cubic titanium nitride (100) on a cubic zirconium carbide (100) substrate, coincidence cell 2 by ML-r2SCAN+rVV10 (remark: this method failed a lab check) -> separation work 1.56 J/m2
rhombohedral yttrium iodide (0001) with a rhombohedral cadmium cyanamide (11-20) overlayer by ML-r2SCAN+rVV10 with HSE06 band edges -> barrier height for holes going from CdCN2 to YI3 1.64 eV
Sc3Ge in Pm-3n, interstitial scandium diffusion, path: the easiest by ML-r2SCAN on a learned potential's paths -> migration energy 0.19 eV
In0.25Ga0.75Sb–InAs0.0625P0.9375 heterointerface, coherently strained to (001)-oriented AlAs0.5Sb0.5 by ML-HSE06 with spin–orbit coupling (remark: this method failed a lab check) -> barrier height for holes going from In0.25Ga0.75Sb to InAs0.0625P0.9375 1.28 eV
BiCu on amorphous Al2O3 by ML-r²SCAN (remark: a learned potential made the glass) -> ideal work of separation with unrelaxed surfaces 0.17 J/m2
Sc4Cu3Mg in R-3m by ML-r²SCAN -> E_form -0.17 eV atom⁻¹
melt-quenched amorphous Te0.62As0.15Se0.13Ge0.1 by an ML model of a learned potential -> density 5.23 g/cm^3
NaBiTiO4 in P2/c by ML-r2SCAN+rVV10 -> CBM effective mass 1.32 m0